Estimates, from a fitted model

Columns: ML-estimated average volume per atom [Å³ per atom]; ML-estimated formation enthalpy [eV per atom]
Cu₂UWI₂O₁₂ 14.4 -1.54
BaThS₃ 28 -2.35
Mg2U5SiB2 19.7 -0.25
CsYH2U2O9 14.8 -2.91
USi2N2 13.6 -1.00
NaU₂O₄F₅ 15.3 -3.34
PuH₃Br₃C 19.5 -0.95
Sr₃U₂P₄O₁₉ 14.2 -3.08